Machine-learning estimates, not calculations

surrogate r²SCAN+rVV10 predicts that Pm-3m Na3OCl(110) on Cc Ga2Se3(010) has a work per unit area to separate the interface into two free surfaces of 1.01 J m⁻².

surrogate r²SCAN+rVV10 predicts that Sr (111) on Pt-terminated delafossite-type PtCoO2 (0001) (remark: this method has passed no lab check, and failed one on pairs that react) has a reversible work per unit area to separate the interface into two free surfaces of 3.65 J m⁻².